monoclinic NaInP2O7 in P21 was studied in ML-r²SCAN shifted to the HSE06 gap, where its refractive-index anisotropy at 589 nm equals 0.0110. Within ML-r²SCAN shifted to the HSE06 gap, monoclinic cesium hydrogen monofluorophosphate in P21 is found to have a refractive-index anisotropy at 589 nm of 0.033.